Estimates for ideal, clean interfaces

Formula	Method	Remark	Work of separation [J/m²]
body-centered cubic Na (110) on a tetragonal CdZnTe2 (100) [zincblende (110)] substrate	ML-estimated r2SCAN+rVV10	this method failed a lab check: work of separation	0.71
face-centered cubic Au (111) on a trigonal La2O2Se (0001) substrate	ML-estimated r2SCAN+rVV10	this method failed a lab check: work of separation	0.87